{"formula": "hexagonal ScGe2", "sg": "P63/mmc, No. 194", "xc": "ML-r²SCAN", "electron-phonon resistivity at 300 K [μΩ-cm]": 29.7}